Within ML-HSE06 + spin-orbit coupling, the Ga0.75In0.25As/InP0.3125As0.6875 heterojunction (substrate: GaAs(001)) (remark: this method failed a lab check) is found to have a conduction band step from In0.25Ga0.75As to InAs0.6875P0.3125 of -0.2 eV.